# Machine-learning estimates for possibly hypothetical materials

With ML-r²SCAN+rVV10, we obtain for Sb(0001) on a monoclinic tungsten trioxide-structured WO<sub>3</sub>(−101) substrate (remark: this method failed a lab check) an ideal work of separation of 0.35 J/m².